Approximate values: calculated results with some random noise added.

Density functional theory with approximate HSE06 hybrid DFT puts the binding energy (neutral pair from neutral constituents, isolated defects minus complex) for Ge on Zr's site next to Hf on Zr's site in monoclinic ZrO2 (P21/c) at -0.15 eV.
In the approximate HSE06 hybrid DFT description of Al on Ga's site next to Zn on Ga's site in InGaZnO4 (P2/m, an ordered alloy), the binding energy (neutral pair from neutral constituents, isolated defects minus complex) is -0.30 eV.
As for Sn on C's site next to a vacancy of C in C (Fd-3m), the binding energy (neutral pair from neutral constituents, isolated defects minus complex) with approximate HSE06 hybrid DFT comes out at about 8.74 eV.
Q: What is the approximate HSE06 hybrid DFT binding energy (neutral pair from neutral constituents, isolated defects minus complex) for In on a lattice site adjacent to C on a lattice site (In(Ge)–C(Ge)) in diamond-cubic Ge? A: about 0.4 eV.
As for N on O's site next to a vacancy of Al in α-Al2O3 (R-3c) (remark: N_O–v_Al can rearrange into a lower defect; v_Al can rearrange into a lower defect), the binding energy (neutral pair from neutral constituents, isolated defects minus complex) with approximate HSE06 hybrid DFT comes out at 3.75 eV.
